Estimated by a model fitted to DFT

Calculations on migration of the K interstitial in fluorite-type CaF<sub>2</sub> (1+ charge state) with ML-estimated r2SCAN meta-GGA yield a migration barrier of 2.22 eV.
Calculations on W migration by the interstitial mechanism in Si (Fd-3m) (diamond-cubic, charge 0) with ML-estimated r2SCAN meta-GGA yield a migration barrier of 1.88 eV.